compound, symmetry, method, bulk modulus [GPa]
LiTiP2O7, No. 4, ML-r²SCAN+U, 67
PtAu3Ga2, No. 123, ML-r²SCAN, 142
YScWO6, No. 163, ML-r²SCAN+rVV10, 163
K2MoO4, No. 227, ML-r²SCAN, 42.0